Machine-learning estimates, not calculations

Compound  Functional  Remark  Result
YPd3(111) deposited on V3Si(111)  estimated r²SCAN+rVV10  -  separation work 3.31 J m-2
NiBr2(0001) deposited on RbLuS2(10-14)  estimated r²SCAN+rVV10  -  separation work 0.29 J m-2
TaP(103) deposited on cubic GeTe(111)  estimated r²SCAN+rVV10  this method failed a lab check: work of separation  separation work 1 J m-2
Ca3SiO(110) deposited on ZnWO4(110)  estimated r²SCAN+rVV10  -  separation work 1.8 J m-2
Pt2B(0001) deposited on GaSb(110)  estimated r²SCAN+rVV10  this method failed a lab check: work of separation  separation work 2.07 J m-2
R-3 NiTiO3(0001) on R-3m Ca2AsI(0001)  estimated r²SCAN+rVV10  -  separation work 0.4 J m-2
AuZn(110) deposited on Pb(111)  estimated r²SCAN+rVV10  -  separation work 1.38 J m-2
Nb3B4(001) deposited on V3B4(110)  estimated r²SCAN+rVV10  -  separation work 4.28 J m-2
P6/mmm CoSn(0001) on Fd-3m LaRh2(111)  estimated r²SCAN+rVV10  -  separation work 3.35 J m-2
Bi4Te3(10-14) deposited on TlI(010)  estimated r²SCAN+rVV10  -  separation work 0.3 J m-2
P42/mnm MoO2(100) on Pm-3m LaMg(110)  estimated r²SCAN+rVV10  -  separation work 2.73 J m-2
LuPd(111) deposited on As2Se3(010)  estimated r²SCAN+rVV10  this method failed a lab check: work of separation  separation work 2.89 J m-2
P3121 IrGe4(0001) on Im-3m Na(111)  estimated r²SCAN+rVV10  -  separation work 1.44 J m-2
P63/mmc Zr(10-10) on Pm-3m MgPd(110)  estimated r²SCAN+rVV10  -  separation work 2.84 J m-2
Pm-3m TbZn(110) on F-43m TiNiSn(110)  estimated r²SCAN+rVV10  this method failed a lab check: work of separation  separation work 2.76 J m-2
ZrIr3(100) deposited on ZnAl2O4(100)  estimated r²SCAN+rVV10  this method failed a lab check: work of separation  separation work 3.14 J m-2
Mo3Ga(111) deposited on SrY2O4(100)  estimated r²SCAN+rVV10  this method failed a lab check: work of separation  separation work 1.67 J m-2
BeTe(110) deposited on CaGa2As2(11-20)  estimated r²SCAN+rVV10  -  separation work 0.41 J m-2
Os(0001) deposited on TaB(111)  estimated r²SCAN+rVV10  -  separation work 5.55 J m-2
Ag3Sn(001) deposited on Rh(100)  estimated r²SCAN+rVV10  -  separation work 3.26 J m-2
YSe(100) deposited on PbZrO3(001)  estimated r²SCAN+rVV10  this method failed a lab check: work of separation  separation work 1.96 J m-2
Be(0001)–WSi2(110) interface  estimated r²SCAN+rVV10  this method has passed no lab check, and failed one on pairs that react  ideal work of separation (W_sep) 2.89 J m-2
P4/nmm AcOCl(001) on Pnma SrZrO3(010)  estimated r²SCAN+rVV10  -  separation work 0.67 J m-2
Al3Sc(111)–TiSi(110) interface  estimated r²SCAN+rVV10  this method has passed no lab check, and failed one on pairs that react  ideal work of separation (W_sep) 2.29 J m-2